ML estimates for possibly hypothetical materials.

Formula & Functional & Remark & W$_{sep}$ [J m⁻²] \\
\hline
Li(110)/MnP-structured NiSi(111) interface & ML-r2SCAN+rVV10 & this method failed a lab check & 2.34 \\
CuZn(110)/Ti-terminated orthorhombic perovskite-structured CaTiO$_3$(010) interface & ML-r2SCAN+rVV10 & this method failed a lab check & 0.92 \\